Machine-learning estimates, not calculations

With ML-r2SCAN, we obtain for diffusion of interstitial Co in Ge (+2 charge state) a migration barrier of 0.36 eV. Calculations on Ni migration by the vacancy mechanism in SiC (P63mc) (4H, on C's site, paired with a vacancy of C, charge +1) with ML-estimated r2SCAN yield a migration barrier of 4.1 eV.